compound  space group  method  lowest plasma frequency ωp [eV]
Bi2 Ir3 Rh1 Sr3  No. 156  ML-r2SCAN  1.22
Cu1 Rh1 Sr6  No. 148  ML-r2SCAN  2.09
Tm2MgZn4Ge3  P-4m2  ML-r2SCAN  2.46
Ag15 Mg8 S15 Sn2  No. 123  ML-r2SCAN  0.59
Co1 Cu2 La2  No. 38  ML-r2SCAN  2.17
Sr10Zn5Pd2Rh18Au  Pm  ML-r2SCAN  1.27
Ba1 Bi1 Ge1 La6 Sb2  No. 123  ML-r2SCAN  1.83
As1 C1 La3  No. 63  ML-r²SCAN+rVV10  1.53
Ga1 Sn5 Sr1  No. 160  ML-r2SCAN  3.05
Au3Ge2  P43212  ML-r2SCAN  3.96
Ag1 Fe4 Ge3 Sr2  No. 115  ML-r2SCAN  1.39
Ga4 In1 Sn2  No. 15  ML-r2SCAN  4.65